ML-r2SCAN shifted to the HSE06 gap gives monoclinic K3VO2Se2 in #14 a Abbe number of 9.2.